Learned estimates of DFT results for materials that may not exist (not calculations):

With ML-r2SCAN+D4, we obtain for Ga2MoO9TeH2 [P21/m, no. 11] a bulk modulus B0 of 65 GPa.
Calculations on InSb (100) [F-43m] deposited on MoO3 (100) [Pnma] with ML-r2SCAN+rVV10 with HSE06 band edges yield a valence band step from the substrate to the film of 3.03 eV.
With ML-r2SCAN meta-GGA, we obtain for PbHgAg2ZrS5 [Pa-3, no. 205] a bulk modulus B0 of 58 GPa.
With ML-r2SCAN meta-GGA, we obtain for Sb2SiS6 [Pnn2] (temperature: 300) a κL (avg., isotopically pure, 300 K, r2SCAN-BTE) of 0.99 W/m·K.
Calculations on Te vacancy in AgInSnTe4 [I-4] (in the growth that favours it most) with ML-r2SCAN+rVV10 with HSE06 band edges (remark: further charges may be stable) yield a defect formation enthalpy with the Fermi energy at midgap of 1.44 eV.
Calculations on interstitial H in ordered Hg0.5Zn0.5S [P-4m2, no. 115] with ML-HSE06 hybrid DFT (remark: further charges may be stable) yield an ε(+1/0) − Ev of 1.55 eV.
Calculations on NaBiGeS4 [P4/nnc] with ML-r2SCAN+rVV10 yield a predicted bandgap energy of 1.73 eV.
With ML-r2SCAN+rVV10 with HSE06 band edges, we obtain for a W substitutional on Sb in Sb2Te3 [R-3m, no. 166] (remark: further charges may be stable) an acceptor ionization energy (0/-1) of 0.25 eV.
With ML-r2SCAN+rVV10, we obtain for amorphous C37Si26N27H10 at 2.419 g/cm³ (remark: a learned potential made the glass) an energy of formation of -0.23 eV/atom.
Calculations on glassy Hf0.56Si0.36Ti0.08O1.106N0.596 with ML-r2SCAN+rVV10 (remark: a learned potential made the glass) yield a density of 7.01 g/cc.
With ML-r2SCAN meta-GGA, we obtain for the (110) surface of DyTi2Cr2CoW18 [P4/mmm] a work function φ of 4.56 eV.
With ML-HSE06 hybrid DFT, we obtain for SrPb3YbSnTe6 [P3m1] a predicted bandgap energy of 0.76 eV.
Calculations on Li2Se (111) [Fm-3m] deposited on HfO2 (111) [Fm-3m] with ML-r2SCAN+rVV10 with HSE06 band edges yield a valence band step from the substrate to the film of 2.65 eV.
Calculations on the Ni host with Ca solute at T = 450 K with ML-r2SCAN meta-GGA yield a Gibbs free energy of grain boundary segregation of -1.64 eV.
With ML-r2SCAN+rVV10, we obtain for Fe (100) [Im-3m] on top of Li3NbO4 (100) [I-43m] (remark: this method failed a lab check) a work of interfacial separation of 1.37 J m⁻².
With ML-HSE06+SOC, we obtain for GaAs0.6875P0.3125/Al0.625Ga0.375P on InSb(001) (remark: this method failed a lab check) a valence band step from the second layer to the first layer of 0.40 eV.
Calculations on Si1−xGex (x = 0.9375)/InxGa1−xP (x = 0.6875) (substrate: Si0.5Ge0.5(001)) with ML-HSE06+SOC (remark: this method failed a lab check) yield a conduction band step from the first layer to the second layer of -0.05 eV.
With ML-r2SCAN with HSE06 band edges, we obtain for a S substitutional on N in SrZn2H3C5N5 [I-4m2, no. 119] (remark: further charges may be stable) an ε(+1/0) − Ev of 2.94 eV.
Calculations on AgCuCO3F [Pmc21, no. 26] (temp. 300 K) with ML-r2SCAN meta-GGA yield an isotopically pure lattice thermal conductivity of 1.29 W/m·K.
Calculations on a TiN (100) [Fm-3m]/MgTe (10-10) [P63mc] Schottky contact with ML-r2SCAN+rVV10 with HSE06 band edges (remark: this method failed a lab check) yield an electron barrier height of 1.33 eV.
With ML-r2SCAN meta-GGA, we obtain for Te in Cu at 900 K a Gibbs free energy of grain boundary segregation of -0.91 eV.
With ML-r2SCAN meta-GGA, we obtain for the (B_Ge + Ge_B) defect complex in Hf3Ge2B4 [P-3m1, no. 164] (charge: 0) a swap energy ΔE_swap for two nearby atoms of 2.60 eV.
Calculations on the (101) surface of Rh3Ir2Pt [P4/mmm] with an ML model of the study of adsorption in HSE06 (starting from r2SCAN's structures) yield an E_ads(O) from HSE06 of 0.44 eV.
Calculations on HfTaSi [I4/mmm] with ML-r2SCAN meta-GGA yield a rigidity modulus of 76 GPa.
With ML-r2SCAN meta-GGA, we obtain for intermetallic Ca14La3Ti7Co [Pmm2, no. 25] an enthalpy of formation of 0.14 eV/atom.
Calculations on Er3Al2 [P42/mnm] with ML-r2SCAN meta-GGA yield a rigidity modulus of 41.4 GPa.
Calculations on Si (001) contacted by HfRh, with segregated Te with ML-r2SCAN with HSE06 band edges (remark: this method failed a lab check) yield an electron barrier height of 0.35 eV.
With ML-r2SCAN+rVV10 with HSE06 band edges, we obtain for a Cr (111) [Im-3m]/ZnSiO3 (110) [C2/c] Schottky contact (remark: this method failed a lab check) an electron barrier height of 1.73 eV.
With ML-r2SCAN+rVV10, we obtain for CuZn (110)/Sn-terminated Zr2SnC (0001) (remark: this method failed a lab check) a work of separation (WoS) of 2.20 J m⁻².
Calculations on a-HfSbS (atomic ratio Hf:Sb:S = 32:16:52) with ML-r2SCAN with HSE06's shift (remark: a learned potential made the glass; this method failed a lab check) yield a predicted Tauc optical gap of 2.02 eV.
With ML-r2SCAN+U, we obtain for a (111)-oriented TaCo2LaBa2O8 surface [P2/m, no. 10] (from the bulk band edges) an E_vac − E_VBM of 4.24 eV.
With ML-r2SCAN meta-GGA, we obtain for the (001) surface of MgSc3Bi3W2O16 [I4/m] (from the bulk band edges) an E_vac − E_VBM of 6.05 eV.